## RuAl(110) in contact with GaN(10−10)
ML-r²SCAN+rVV10 with HSE06 band edges results
barrier height Φ_Bn: 1.4 eV

## Au(111) in contact with BeO(10−10)
ML-r²SCAN+rVV10 with HSE06 band edges results
barrier height Φ_Bn: 5.9 eV

## Be(0001) in contact with MgGa₂O₄(001)
ML-r²SCAN+rVV10 with HSE06 band edges results
barrier height Φ_Bn: 1.7 eV

## Ni(001) in contact with BAs(110)
ML-r²SCAN+rVV10 with HSE06 band edges results
barrier height Φ_Bn: 1.5 eV

## W(110) in contact with tetragonal zirconia-structured ZrO₂(101)
ML-r²SCAN+rVV10 with HSE06 band edges results
barrier height Φ_Bn: 1.6 eV

## CuPd(110) on Sc2Si2O7(110) (thortveitite structure)
ML-r²SCAN+rVV10 with HSE06 band edges results
barrier height Φ_Bn: 2.3 eV

## Mo(110) in contact with SnO₂(100)
ML-r²SCAN+rVV10 with HSE06 band edges results
barrier height Φ_Bn: -0.5 eV

## Al₃Sc(111) in contact with LiAlO₂(100)
ML-r²SCAN+rVV10 with HSE06 band edges results
barrier height Φ_Bn: 2.1 eV

## Tl(0001) in contact with YOF(0001)
ML-r²SCAN+rVV10 with HSE06 band edges results
barrier height Φ_Bn: 2.4 eV

## Rh(001) in contact with corundum-structured Ga₂O₃(01−12)
ML-r²SCAN+rVV10 with HSE06 band edges results
barrier height Φ_Bn: 1.6 eV

## Ag(001) in contact with BeO(10−10)
ML-r²SCAN+rVV10 with HSE06 band edges results
barrier height Φ_Bn: 5.1 eV

## Li(110) in contact with YF₃(010)
ML-r²SCAN+rVV10 with HSE06 band edges results
barrier height Φ_Bn: 2.2 eV